Estimated by a model fitted to DFT

formula & system & theory & result \\
\hline
In0.5Ga0.5As, with In and Ga in alternate (001) planes (the real alloy is mostly random) & mobile interstitial Y in charge state +3 & ML-r2SCAN & rate-limiting migration barrier 1.32 eV \\
monoclinic ZrO2 & Zn substituting for Zr immediately neighbouring the Na interstitial & ML-estimated HSE06 & energy released by the reaction Zn_Zr(-2) + Na_i(+1) → Zn_Zr–Na_i(-1) 1.21 eV \\